La2SnAs in Cmcm by ML-r²SCAN+rVV10 => lowest Drude plasma frequency 1.52 eV
Ba3InSrSi2 in Imm2 by ML-r²SCAN => lowest Drude plasma frequency 0.52 eV
Zr2CaN in P63/mmc by ML-r²SCAN => lowest Drude plasma frequency 2.25 eV
Hf4CeCu in P4/mmm by ML-r²SCAN => lowest Drude plasma frequency 2.15 eV
NbIn5Ni3P21 in R-3m by ML-r²SCAN+rVV10 => lowest Drude plasma frequency 1.39 eV
LaRu2SnP in P1 by ML-r²SCAN => lowest Drude plasma frequency 2.06 eV
Sr3Cu2Au9 in I4/m by ML-r²SCAN => lowest Drude plasma frequency 3.68 eV
Nb6Zr5Pt in Immm by ML-r²SCAN => lowest Drude plasma frequency 3.79 eV
La2MgAu2Zn3 in Cm by ML-r²SCAN => lowest Drude plasma frequency 2.88 eV
SnGe3Te8 in R-3m by ML-r²SCAN+rVV10 => lowest Drude plasma frequency 2.55 eV
Ni6Ag5Al in Cmmm by ML-r²SCAN => lowest Drude plasma frequency 4.44 eV
VP2Al in I-4m2 by ML-r²SCAN => lowest Drude plasma frequency 1.24 eV
La4Ga4Ag5Pt in Pmmm by ML-r²SCAN => lowest Drude plasma frequency 2.64 eV
Ga3FeCo8SnPt4 in Pm by ML-r²SCAN => lowest Drude plasma frequency 3.83 eV
BaIrZn2 in Cmcm by ML-r²SCAN => lowest Drude plasma frequency 2.55 eV
Ta2Co3Ag2 in C2/m by ML-r²SCAN => lowest Drude plasma frequency 1.98 eV
Ti4Si3Y in Pmmm by ML-r²SCAN => lowest Drude plasma frequency 2.00 eV
Ru3C2As in P63/mmc by ML-r²SCAN => lowest Drude plasma frequency 3.17 eV
Au2SbSe in R-3m by ML-r²SCAN => lowest Drude plasma frequency 7.11 eV
SeBiP in P3m1 by ML-r²SCAN+rVV10 => lowest Drude plasma frequency 1.25 eV
Sr2SnC3 in Pmmm by ML-r²SCAN => lowest Drude plasma frequency 1.63 eV
Ba4Co in Cmmm by ML-r²SCAN+rVV10 => lowest Drude plasma frequency 1.43 eV
CuAgAl in I4mm by ML-r²SCAN => lowest Drude plasma frequency 7.20 eV
MnAl2Zn4Ga3Co3 in C2/m by ML-r²SCAN => lowest Drude plasma frequency 1.84 eV